Machine-learning estimates for known or invented materials.

ML-r2SCAN+U predicts that Co2Pt3O8 in R-3m has a m$_h$ of 3.3 m_e.
ML-HSE06 with spin-orbit coupling where it matters, averaged at 300 K, over all directions predicts that Rb$_3$LaY$_2$Mg$_3$Te$_9$ in No. 2 has an average hole effective mass (HSE06) of 0.70 m_e.
ML-r2SCAN+rVV10 predicts that C$_{14}$H$_{32}$As$_2$O$_{28}$ in No. 2 has a m$_h$ of 11.6 m_e.
ML-r2SCAN+rVV10 gives Sr11GaBi9 in Iba2 a m$_h$ of 0.57 m_e.